Estimated by a model fitted to DFT

| Formula | Theory | Remark | W_sep [J m-2] |
|---|---|---|---|
| LaPd3(111) (Pm-3m)/BaHCl(001) (P4/nmm) junction | estimated r²SCAN+rVV10 | this method failed a lab check: work of separation | 0.56 |
| Ta(100) (Im-3m)/Al(111) (Fm-3m) junction | estimated r²SCAN+rVV10 | - | 3.87 |
| TaB(010) (Cmcm)/CuAlSe2(101) (I-42d) junction | estimated r²SCAN+rVV10 | this method failed a lab check: work of separation | 2.62 |
| LuMg(100) (Pm-3m)/SrTiN2(001) (P4/nmm) junction | estimated r²SCAN+rVV10 | this method failed a lab check: work of separation | 2.22 |
| P4/nmm BiOCl(001) on P-6m2 GaSe(0001) | estimated r²SCAN+rVV10 | - | 0.19 |
| RuO2(101) (P42/mnm)/Ta5B6(010) (Cmmm) junction | estimated r²SCAN+rVV10 | - | 3.71 |
| P6/mmm CoSn(10-10) on Fm-3m CoSi2(111) | estimated r²SCAN+rVV10 | - | 2.73 |
| P63mc AlN(10-10) on P21/c Ba2Bi2O5(100) | estimated r²SCAN+rVV10 | - | 1.16 |
| Hf3Te2(001) (I4/mmm)/SrNbO3(010) (Pnma) junction | estimated r²SCAN+rVV10 | - | 0.87 |
| Mg(0001) on TaN-ended Ta2N(10−11) (ε-Fe2N structure) | estimated r²SCAN+rVV10 | this method has passed no lab check, and failed one on pairs that react | 1.99 |
| LuIr2(100) (Fd-3m)/Rb3AuO(100) (Pm-3m) junction | estimated r²SCAN+rVV10 | this method failed a lab check: work of separation | 1.25 |
| Fd-3m SrPd2(100) on Pnma Ba3GeO(010) | estimated r²SCAN+rVV10 | this method failed a lab check: work of separation | 1.29 |